Surrogate-model predictions

ML-predicted r2SCAN+rVV10 run on TiAl(101)/TaN(101̄0) (P6̄2m) finished: work of interfacial separation = 4.04 J/m^2
ML-predicted r2SCAN+rVV10 run on I4/mmm NbPd3(001) on Fd-3m La2Sn2O7(100) (remark: this method failed a lab check: work of separation) finished: work of interfacial separation = 2.8 J/m^2
ML-predicted r2SCAN+rVV10 run on Pm-3m SrHg(110) on Im-3m Cr(100) finished: work of interfacial separation = 1.58 J/m^2
ML-predicted r2SCAN+rVV10 run on Cu3Au(111) on KTaO3(110) (cubic perovskite structure) (remark: this method failed a lab check: a work of adhesion's change between two substrates) finished: work of separation (WoS) = 0.87 J/m^2
ML-predicted r2SCAN+rVV10 run on Pnnm CuSe2(001) on Pm-3m TiRu(100) finished: work of interfacial separation = 3.9 J/m^2
ML-predicted r2SCAN+rVV10 run on AlInP₂(112) [zincblende (110)]/NaMgF₃(010) finished: work of interfacial separation = 0.53 J/m^2
ML-predicted r2SCAN+rVV10 run on Ag(001)/matlockite-type LaOCl(001) stack (remark: this method failed a lab check: a work of adhesion's change between two substrates) finished: work of separation (WoS) = 0.46 J/m^2
ML-predicted r2SCAN+rVV10 run on La(001) on B-ended MgB2(10−14) (aluminium diboride structure) (remark: this method has passed no lab check, and failed one on pairs that react) finished: work of separation (WoS) = 2.65 J/m^2
ML-predicted r2SCAN+rVV10 run on Fm-3m NbN(100) on Pnma TiB(101) finished: work of interfacial separation = 3.44 J/m^2
ML-predicted r2SCAN+rVV10 run on NiSi₂(111)/PdTe(0001) finished: work of interfacial separation = 2.56 J/m^2
ML-predicted r2SCAN+rVV10 run on Ca(001) on Nb2C(0001) (anti-CdI2 structure) (remark: this method has passed no lab check, and failed one on pairs that react) finished: work of separation (WoS) = 2.23 J/m^2
ML-predicted r2SCAN+rVV10 run on CoAl(110)/orthorhombic perovskite-type NaTaO₃(120) stack (remark: this method failed a lab check: a work of adhesion's change between two substrates) finished: work of separation (WoS) = 0.86 J/m^2
ML-predicted r2SCAN+rVV10 run on LaRh₂(111)/Ta₅N₆(0001) finished: work of interfacial separation = 3.63 J/m^2
ML-predicted r2SCAN+rVV10 run on ZrPtGe(100)/Ti₅Al₂C₃(0001) finished: work of interfacial separation = 4.06 J/m^2
ML-predicted r2SCAN+rVV10 run on Ti₂AlC(0001)/LaZn₅(101̄0) finished: work of interfacial separation = 3.4 J/m^2
ML-predicted r2SCAN+rVV10 run on P63/mmc Lu(10-11) on P6/mmm LaCu2(10-11) finished: work of interfacial separation = 2.35 J/m^2